Surrogate-model predictions for materials that may not exist (not simulated directly):

With ML-r2SCAN+rVV10 with HSE06 band edges, we obtain for Fm-3m GeTe(100) deposited on Pnma SrHfO3(010) a ΔE_v (GeTe relative to SrHfO3) of 3.64 eV.

With ML-r2SCAN+rVV10 with HSE06 band edges, we obtain for Fm-3m Rb2Te(110) deposited on P2_1/m HfS3(001) a ΔE_v (Rb2Te relative to HfS3) of 1.43 eV.